Surrogate-model predictions

crystal	theory	remark	result
ruthenium dioxide (100)/Ga₄GeO₈(001) interface	estimated r2SCAN+rVV10	this method failed a lab check: work of separation	separation work 1.5 J m⁻²
sodium(111)/vanadium aluminum carbide (0001) interface	estimated r2SCAN+rVV10	-	separation work 1.5 J m⁻²
TmIn₃(100)/yttrium diboride (101̄1) interface	estimated r2SCAN+rVV10	-	separation work 2.2 J m⁻²
Co₂MnAl(100)/TaIr₃(100) interface	estimated r2SCAN+rVV10	-	separation work 6.4 J m⁻²
copper indium sulfide (101)/aluminum niobate (001) interface	estimated r2SCAN+rVV10	-	separation work 0.3 J m⁻²
Pm-3n W(111) on P63/mmc Cr2AlC(0001)	estimated r2SCAN+rVV10	-	separation work 5.5 J m⁻²
dititanium carbide (111)/cubic copper(I) iodide (110) interface	estimated r2SCAN+rVV10	this method failed a lab check: work of separation	separation work 2.2 J m⁻²
sodium(110) on lanthanum indate (100) (orthorhombic perovskite type)	estimated r2SCAN+rVV10	this method failed a lab check: a work of adhesion's change between two substrates	ideal work of separation (W_sep) 1.2 J m⁻²
zirconium monosilicide (010)/tungsten monoboride (001) interface	estimated r2SCAN+rVV10	-	separation work 3.7 J m⁻²
Pt₃Si(111̄)/copper diselenide (010) interface	estimated r2SCAN+rVV10	-	separation work 1.6 J m⁻²
barium orthoplumbate (112)/potassium trisulfide (110) interface	estimated r2SCAN+rVV10	-	separation work 0.7 J m⁻²
yttrium monoselenide (100)/lead(111) interface	estimated r2SCAN+rVV10	-	separation work 0.8 J m⁻²
magnesium stannide (110)/calcium tungstate (101) interface	estimated r2SCAN+rVV10	-	separation work 0.8 J m⁻²
Na₃OCl(110)/sodium fluoride (100) interface	estimated r2SCAN+rVV10	-	separation work 0.4 J m⁻²
δ-NbN(100)/ScPtSb(100) interface	estimated r2SCAN+rVV10	this method failed a lab check: work of separation	separation work 1.6 J m⁻²
gold(001) on germanium dioxide (0001) (quartz structure)	estimated r2SCAN+rVV10	this method failed a lab check: a work of adhesion's change between two substrates	ideal work of separation (W_sep) 0.4 J m⁻²